A fitted model's guesses for possibly hypothetical materials (not calculations):

Ba4Ir3UO12 (R-3m)
functional: ML-r2SCAN shifted to the HSE06 gap
direct absorption edge (α = 10 μm⁻¹): 2.3 eV